Estimated by a model fitted to DFT

Formula & Method & Remark & Result \\
\hline
film of V₃S(110) [I4̄2m] on SrPd₅(0001) [P6/mmm] & ML-r2SCAN+rVV10 & - & work of separation (WoS) 3.44 J/m^2 \\
film of NbAs(001) [I4₁md] on BPO₄(100) [I4̄] & ML-r2SCAN+rVV10 & this method failed a lab check: work of separation & work of separation (WoS) 1.14 J/m^2 \\
film of Pt₃Si(111̄) [C2/m] on ZnSe(110) [F4̄3m] & ML-r2SCAN+rVV10 & this method failed a lab check: work of separation & work of separation (WoS) 1.23 J/m^2 \\
film of Ni₃B(011) [Pnma] on TiNb₃O₆(101̄1) [R3̄] & ML-r2SCAN+rVV10 & this method failed a lab check: work of separation & work of separation (WoS) 1.75 J/m^2 \\
film of NiB(010) [Cmcm] on LaNi₂(110) [Fd3̄m] & ML-r2SCAN+rVV10 & - & work of separation (WoS) 3.34 J/m^2 \\
film of HfGe₂(010) [Cmcm] on Ho(0001) [P6₃/mmc] & ML-r2SCAN+rVV10 & - & work of separation (WoS) 3.21 J/m^2 \\
Cu(001)/C(0001) (graphite structure) stack & ML-r2SCAN+rVV10 & this method failed its lab check & interfacial cleavage energy 0.46 J/m^2 \\
Fm-3m HfC(100) on R-3m KSmS2(10-11) & ML-r2SCAN+rVV10 & this method failed a lab check: work of separation & work of separation (WoS) 0.45 J/m^2 \\
film of PdGe(101) [Pnma] on CoSn(101̄0) [P6/mmm] & ML-r2SCAN+rVV10 & - & work of separation (WoS) 2.65 J/m^2 \\
film of Gd₂BiO₂(001) [I4/mmm] on Cr(110) [Im3̄m] & ML-r2SCAN+rVV10 & - & work of separation (WoS) 2.7 J/m^2 \\
film of ScAlN₂(010) [Pmc2₁] [wurtzite (10-10)] on BaTiO₃(110) [P4mm] & ML-r2SCAN+rVV10 & - & work of separation (WoS) 1.69 J/m^2 \\
film of ZrRu(111) [Pm3̄m] on LaAsTe(001) [Pnma] & ML-r2SCAN+rVV10 & this method failed a lab check: work of separation & work of separation (WoS) 2.23 J/m^2 \\
C2/c Cu6Sn5(100) on P-3m1 Ta2C(01-11) & ML-r2SCAN+rVV10 & - & work of separation (WoS) 2.68 J/m^2 \\
film of Ag(100) [Fm3̄m] on BiSe₂(100) [C2/m] & ML-r2SCAN+rVV10 & this method failed a lab check: work of separation & work of separation (WoS) 1.18 J/m^2 \\
film of TaRu(110) [P4/mmm] on CoGe₂(110) [Cmce] & ML-r2SCAN+rVV10 & - & work of separation (WoS) 4.25 J/m^2 \\
film of SrCuAs(101̄0) [P6₃/mmc] on CaS(100) [Fm3̄m] & ML-r2SCAN+rVV10 & - & work of separation (WoS) 0.59 J/m^2 \\
Fm-3m YH2(111) on Pm-3m Fe4N(100) & ML-r2SCAN+rVV10 & - & work of separation (WoS) 2.26 J/m^2 \\
Pm-3m Sc3InN(100) on Fd-3m YNi2(100) & ML-r2SCAN+rVV10 & - & work of separation (WoS) 2.7 J/m^2 \\
Pm-3n Mo3Ge(100) on Pnma ScAlO3(100) & ML-r2SCAN+rVV10 & this method failed a lab check: work of separation & work of separation (WoS) 1.87 J/m^2 \\
film of HfS₃(001) [P2₁/m] on K₃OI(100) [Pm3̄m] & ML-r2SCAN+rVV10 & - & work of separation (WoS) 0.54 J/m^2 \\
Pd(111) on SrO-ended SrTiO3(001) (cubic perovskite structure) & ML-r2SCAN+rVV10 & this method failed a lab check: a work of adhesion's change between two substrates & interfacial cleavage energy 1.08 J/m^2 \\
film of TmTl(100) [Pm3̄m] on Y₅Ge₃(101̄0) [P6₃/mcm] & ML-r2SCAN+rVV10 & - & work of separation (WoS) 2.42 J/m^2 \\
film of ScPd₃(100) [Pm3̄m] on TaO₂(100) [P4₂/mnm] & ML-r2SCAN+rVV10 & - & work of separation (WoS) 2.01 J/m^2 \\
film of PtGe₂(110) [Pnnm] on Rh(100) [Fm3̄m] & ML-r2SCAN+rVV10 & - & work of separation (WoS) 3.85 J/m^2 \\